ML-DD-RSH-CAM predicts that Nb at the Zr position in BaZrO3 (space group Pm-3m) (remark: further charges may be stable) has a transition level above valence band (+1/0) of 4.39 eV.